{"formula": "V9Zn4Ga2", "sg": "No. 116", "xc": "ML-r²SCAN", "second-order elastic constant C33 [GPa]": 224}
{"formula": "BaSr2RuO5", "sg": "Immm", "xc": "ML-r²SCAN", "second-order elastic constant C33 [GPa]": 228}
{"formula": "Cr7Mo6RuPt8", "sg": "No. 14", "xc": "ML-r²SCAN", "second-order elastic constant C33 [GPa]": 380}
{"formula": "Mg2AlBi4Sb", "sg": "No. 123", "xc": "ML-r²SCAN", "second-order elastic constant C33 [GPa]": 65}
{"formula": "C30H28N2O14Zn3", "sg": "P-1", "xc": "ML-r2SCAN+rVV10", "second-order elastic constant C33 [GPa]": 45}
{"formula": "Pt3ScB", "sg": "No. 12", "xc": "ML-r²SCAN", "second-order elastic constant C33 [GPa]": 293}
{"formula": "Sc2Ti2Sb2C", "sg": "No. 139", "xc": "ML-r²SCAN", "second-order elastic constant C33 [GPa]": 185}
{"formula": "Ca2LaPtTe6", "sg": "No. 14", "xc": "ML-r²SCAN", "second-order elastic constant C33 [GPa]": 67}
{"formula": "Mg4GaSn5", "sg": "No. 123", "xc": "ML-r²SCAN", "second-order elastic constant C33 [GPa]": 68}
{"formula": "La4Si2GeIr3Ru", "sg": "No. 99", "xc": "ML-r²SCAN", "second-order elastic constant C33 [GPa]": 90}
{"formula": "Y4Ag2InGa", "sg": "No. 166", "xc": "ML-r²SCAN", "second-order elastic constant C33 [GPa]": 130}
{"formula": "Y8V3Fe2CuGe5", "sg": "Ibam", "xc": "ML-r²SCAN", "second-order elastic constant C33 [GPa]": 145}